Estimates, from a fitted model

# ML-estimated bulk modulus B [GPa]; ML-estimated atomic volume [Å³]; ML-estimated total thermal conductivity [W/mK]
Ba4Tl2Cu2CdO10, 94 15.98 1.67
GeTe3 (P21/m), 25.8 30.4 1.74
Cu3C, 139 11.32 30.2
Hg2SiO4 (Fd-3m), 121 12.88 2.37
Zn(BrO3)2, 20.8 14.84 1.67
Sn5Br2, 29.0 30.7 6.1
RbMn2O3, 77 14.09 2.94
SrMg2In2N4, 109 14.30 4.41
AgNd(WO4)2, 110 13.55 1.60
K2BaMn3C8O24, 45.9 12.76 2.38
Ca0.63Cd0.37O, 121 13.52 5.1
Ag2O10TaV2Yb, 100 13.65 1.60
LuO, 168 13.05 26.0
BaYb2B10, 150 11.36 10.5
Nd2NiSe4, 69 23.0 1.09
Ni2MgO4, 172 9.92 7.9
BiN2Hf2, 116 16.83 12.8
Ni3IF11, 42.1 12.68 2.02
W3Ir2N, 391 13.24 16.5
Yb2Zr2O7, 182 12.62 2.51
Fe2KP2, 48.8 18.49 7.0
NaCrHCl3O10, 16.7 14.47 1.40
W2C37Se3, 73 11.94 27.2
Zr5Ge4, 131 18.92 10.2
Tm3H8, 91 9.42 5.8
CuBiSeN, 74 19.11 1.94
Sr3BiS6, 45.7 25.9 0.95
CoSnO3, 178 11.24 8.4
Ga2SnHgSe4S2, 33.3 25.8 0.78
CaPb, 34.5 30.0 32.3
Re2Sb, 209 17.02 14.1
Nd5S7 (C2/m), 84 23.4 2.09